Task: estimate the ML-r2SCAN+U result for BiNiTeS6 [P-31c].
Answer: DOS spin polarization at EF 90 %